Estimated by a model fitted to DFT

With ML-estimated HSE06, we obtain for a complex of Br in place of one P atom and interstitial K in zinc-blende GaP (remark: shallow levels aren't counted) a position of the +1/-1 level above the VBM of 2.23 eV.
Calculations on a complex of substitutional beryllium on the hafnium sublattice and a C_Zr substitution in HfZrO4 (space group Pc) (an ordered alloy) with ML-estimated HSE06 (remark: shallow levels aren't counted) yield a transition level above valence band (-2/-4) of 4.59 eV.
With estimated HSE06, we obtain for the Ge_Ga-Nb_Ga complex in wurtzite GaN (remark: shallow levels aren't counted) a thermodynamic +3/+2 level above the valence band of 1.61 eV.
With surrogate HSE06, we obtain for the La_Hf-Na_i complex in monoclinic HfO2 (remark: shallow levels aren't counted) a location of ε(+1/0) above the valence band edge of 0.59 eV.
With estimated HSE06, we obtain for the 1NN complex of the P_Zr substitutional defect with the Cl_O substitutional defect in monoclinic ZrO2 (remark: shallow levels aren't counted) a position of the +2/0 level above the VBM of 4 eV.
With ML-HSE06, we obtain for nickel substituting for silicon beside magnesium at a carbon site in 3C-SiC (space group F-43m) (remark: shallow levels aren't counted) a ε(+1/0) referenced to the valence band edge of 0.86 eV.
With estimated HSE06, we obtain for the Ca_Al-Nb_Al pair in alpha-Al2O3 (remark: shallow levels aren't counted) a thermodynamic charge transition level (+3/+2) from the valence band of 0.03 eV.
Calculations on a Sn_Al substitution beside a Mg atom occupying an Al site in wurtzite AlN with ML-estimated HSE06 (remark: shallow levels aren't counted) yield a transition level above valence band (+1/0) of 0.23 eV.
With ML-HSE06, we obtain for a nearest-neighbor pair of Ti replacing a Ge atom and Te substituting for O in quartz-type GeO2 (remark: shallow levels aren't counted) a +3/+2 thermodynamic level (from VBM) of 0.68 eV.